# Surrogate-model predictions for materials that may not exist (not calculations)

[ML-r²SCAN+rVV10 with HSE06 band edges] trigonal MgBr2 (0001)/orthorhombic Ag2SO4 (001) heterojunction: valence-band offset (film minus the substrate) = -1.25 eV